Estimates for ideal, clean interfaces

estimated r2SCAN+rVV10 gives rhombohedral Cs₂O(101̄4) on a PbFCl-type BaHBr(001) substrate a work of interfacial separation of 0.2 J/m^2.

estimated r2SCAN+rVV10 predicts that AuCu3-type TmIn₃(110) on a perovskite PrScO₃(100) substrate (remark: this method failed a lab check: work of separation) has a work of interfacial separation of 1.4 J/m^2.

estimated r2SCAN+rVV10 predicts that orthorhombic Nb₂B₃(010) on a monoclinic TaS₃(101̄) substrate has a work of interfacial separation of 2.5 J/m^2.

estimated r2SCAN+rVV10 predicts that rhombohedral LaAlO₃(101̄4) on a cubic BeSe(100) substrate has a work of interfacial separation of 1.5 J/m^2.

estimated r2SCAN+rVV10 gives cubic YMg(100) on an α-Ti₃SiC₂(0001) substrate a work of interfacial separation of 3.5 J/m^2.

estimated r2SCAN+rVV10 predicts that Pm-3n W(110) on P42/mmc PtS(101) (remark: this method failed a lab check: work of separation) has a work of interfacial separation of 3.5 J/m^2.

estimated r2SCAN+rVV10 gives tetragonal Y₂BiO₂(101) on a cubic ZrN(100) substrate a work of interfacial separation of 1.3 J/m^2.

estimated r2SCAN+rVV10 predicts that Pm-3n Mo3Ge(100) on Im-3m Na(110) has a work of interfacial separation of 1.5 J/m^2.

estimated r2SCAN+rVV10 predicts that tetragonal Hf₂Ge(101) on a zircon-type ZrSiO₄(110) substrate (remark: this method failed a lab check: work of separation) has a work of interfacial separation of 1.3 J/m^2.

estimated r2SCAN+rVV10 predicts that orthorhombic PdSi(101) on a cubic BaSe(100) substrate (remark: this method failed a lab check: work of separation) has a work of interfacial separation of 0.8 J/m^2.

estimated r2SCAN+rVV10 predicts that cubic FeRh(100) on a trigonal TiS₂(0001) substrate (remark: this method failed a lab check: work of separation) has a work of interfacial separation of 2.7 J/m^2.

estimated r2SCAN+rVV10 gives cubic KCl(110) on a hexagonal CrSi₂(101̄0) substrate a work of interfacial separation of 1.1 J/m^2.